Estimates from a network trained on simulations for known or invented materials (not calculations):

Y10Mg5Sn6Ge9Pt20 (Cm) by ML-r2SCAN → Drude plasma energy ħΩ_p 2.77 eV
AuAgTi (Pc) by ML-r2SCAN → Drude plasma energy ħΩ_p 2.55 eV
BiIn₂Sc₅ (I4/mcm) by ML-r2SCAN → Drude plasma energy ħΩ_p 1.85 eV
Sc₁₂Y₆Te₂Se₄S₉ (C2) by ML-r2SCAN+rVV10 → Drude plasma energy ħΩ_p 2.45 eV
La₆CZn₂N (P1̄) by ML-r2SCAN+rVV10 → Drude plasma energy ħΩ_p 2.06 eV
LaBi3Au8 (P3m1) by ML-r2SCAN → Drude plasma energy ħΩ_p 2.54 eV
DyUPa2Ni4B16 (Cmcm) by ML-r2SCAN → Drude plasma energy ħΩ_p 1.91 eV
SnIrNiRh (F4̄3m) by ML-r2SCAN → Drude plasma energy ħΩ_p 3.79 eV
PbNi₄Co₂Al₅Mn (R3̄m) by ML-r2SCAN → Drude plasma energy ħΩ_p 3.86 eV
Gd2TaO5 (P63/mmc) by ML-r2SCAN → Drude plasma energy ħΩ_p 1.18 eV
SnYNa (P6₃/mmc) by ML-r2SCAN → Drude plasma energy ħΩ_p 1.21 eV
Au₂Pt₁₅Pd₃Ni₅ (P4/mmm) by ML-r2SCAN → Drude plasma energy ħΩ_p 5.29 eV
Cd₂RuTm₂ (I4/mmm) by ML-r2SCAN → Drude plasma energy ħΩ_p 4.72 eV
In₂Au₄Si (P2₁/m) by ML-r2SCAN → Drude plasma energy ħΩ_p 5.12 eV
Au₅Ni₂La₄ (I4̄2d) by ML-r2SCAN → Drude plasma energy ħΩ_p 2.61 eV
Al₂InAg₈ (P31m) by ML-r2SCAN → Drude plasma energy ħΩ_p 6.94 eV
ZnRh₄Zr₃ (R3̄m) by ML-r2SCAN → Drude plasma energy ħΩ_p 4.06 eV
Cd₄Al₄Mn₄CN (C2) by ML-r2SCAN → Drude plasma energy ħΩ_p 2.83 eV
Rb5P6Ir10Se4 (Pm) by ML-r2SCAN, from the Fermi surface → mean plasma frequency 2.16 eV
Zn₉SnSbAu₄ (P3̄1m) by ML-r2SCAN → Drude plasma energy ħΩ_p 5.43 eV
Pd₅Mg₂As (Pbam) by ML-r2SCAN → Drude plasma energy ħΩ_p 3.36 eV
RhLu₄Te₂S (P2/m) by ML-r2SCAN+rVV10 → Drude plasma energy ħΩ_p 2.95 eV
Fe₂HoAsP (F4̄3m) by ML-r2SCAN → Drude plasma energy ħΩ_p 2.09 eV
RhPd₂Mg₂Ba (Pmm2) by ML-r2SCAN → Drude plasma energy ħΩ_p 3.59 eV
PdCo₈Zn₂Mg₂Ba (Pmma) by ML-r2SCAN → Drude plasma energy ħΩ_p 3.62 eV
Al₂Au₅Sr (Immm) by ML-r2SCAN → Drude plasma energy ħΩ_p 5.49 eV
Pd₂SnIn₃Hf₁₈ (P3̄m1) by ML-r2SCAN → Drude plasma energy ħΩ_p 2.33 eV
Ba24Li3Al6Ir2 (R3m) by ML-r2SCAN → Drude plasma energy ħΩ_p 0.99 eV
SnSc₂B (Cm) by an ML model of the bands' velocities (r2SCAN, with PBEsol's spin-orbit correction) → ħω_p (r²SCAN) 3.43 eV
GaNbIn (I4/mmm) by ML-r2SCAN → Drude plasma energy ħΩ_p 3.94 eV
Ta2Mo7S2 (Fd-3m) by ML-r2SCAN+rVV10 → Drude plasma energy ħΩ_p 4.05 eV
HfMoN (P4/nmm) by ML-r2SCAN → Drude plasma energy ħΩ_p 5.02 eV